formula; space group; theory; highest polar longitudinal frequency [cm-1]
Sr2ZrSnO6; C2/m, monoclinic; ML-DFT (r2SCAN); 749
CoCrF6; R-3, rhombohedral; ML-r²SCAN+U and HSE06; 679
Y2Hf4O11; C2/c, monoclinic; ML-DFT (r2SCAN); 767
CsSr3YO6; R-3c, rhombohedral; ML-DFT (r2SCAN); 559
CdScO(AsO4); C2/c, monoclinic; ML-DFT (r2SCAN); 881
Sr2InRuO6; Cm, monoclinic; ML-DFT (r2SCAN); 742
CsCr3O8; C2/m, monoclinic; ML-r²SCAN+U and HSE06; 1067
Y2MoSO8; Cmmm, orthorhombic; ML-r²SCAN and HSE06; 1067
Sr2As7I; P2_13, cubic; ML-r²SCAN+rVV10 and r²SCAN; 262
Ca3Nb4O12Cl2; P-3, trigonal; ML-DFT (r2SCAN); 896
La2Ce2ZrBr14; P-3m1, trigonal; ML-r²SCAN+U+rVV10 and HSE06; 224
ZrP2O6F2; P-3m1, trigonal; ML-r²SCAN+rVV10 and r²SCAN; 1288
Pb5Mo3Ru2O15; Cm, monoclinic; ML-DFT (r2SCAN); 852
P2O3 (phosphorus trioxide); P2_1/c, monoclinic; ML-r²SCAN+rVV10 and r²SCAN; 1106
Ta4Ni10Te14P6O21; P-1, triclinic; ML-r²SCAN+U and HSE06; 1100
RbAsO2 (rubidium metaarsenite); Pbcm, orthorhombic; ML-DFT (r2SCAN); 824
ordered WTe0.5Se1.5; P3m1, trigonal; ML-r²SCAN+rVV10 and r²SCAN; 303
SrLaCuTeS2; P21/m; ML-r²SCAN+rVV10 and r²SCAN; 293
Y2SiS5; Pnma, orthorhombic; ML-DFT (r2SCAN); 553
BaCuScTe3; Cmcm, orthorhombic; ML-DFT (r2SCAN); 228
AlWO4; Cmmm, orthorhombic; ML-r²SCAN+U and r²SCAN+U+rVV10; 871
C6H6K2S6; C2/m, monoclinic; ML-r²SCAN and r²SCAN+rVV10; 3112
Sr3SI3F; P2_1/m, monoclinic; ML-r²SCAN+rVV10 and r²SCAN; 333
Sr2Bi2Se5; P6_3cm, hexagonal; ML-r²SCAN and r²SCAN+rVV10; 204